# ML estimates for possibly hypothetical materials (not calculations)

Task: estimate the ML-r2SCAN meta-GGA result for K6Co2O5 (P4_2/mnm).
Answer: formation energy per atom -1.4 eV atom⁻¹

Q: What does ML-r2SCAN meta-GGA give for V(Rh)^0 in Ta4RhPt3 (C2/m) (Rh-rich growth conditions)?
A: The defect formation enthalpy ΔHf is 3.2 eV.

Task: estimate the ML-r2SCAN meta-GGA result for Ba8Pd7ZrTe8O48(0001) (P312).
Answer: surface energy γ 0.9 J m⁻²

Task: estimate the ML-r2SCAN meta-GGA result for the (311) surface of Ba2YBiO6 (Fm-3m) (from the bulk band edges).
Answer: ionization potential 5.1 eV

Q: What does ML-r2SCAN meta-GGA give for the (21-31) surface of Hf9Zr3Ta2O2 (R3)?
A: The surface energy γ is 2.1 J m⁻².

Task: estimate the ML-r²SCAN with hybrid band edges result for amorphous Be0.6Er0.4O1.2 deposited on 4H-SiC (remark: a learned potential made the glass; this method failed a lab check; 4f levels left out).
Answer: conduction band offset (Be0.6Er0.4O1.2 relative to 4H-SiC) 1.0 eV

Task: estimate the ML-r²SCAN+rVV10 result for a trigonal BiPO4 (0001)/trigonal MgI2 (0001) stack (remark: this method failed a lab check).
Answer: work of separation W_sep 0.2 J m⁻²

Task: estimate the ML-r2SCAN meta-GGA result for La2Rh3GaSi4 (P-4m2).
Answer: modulus of rigidity 50 GPa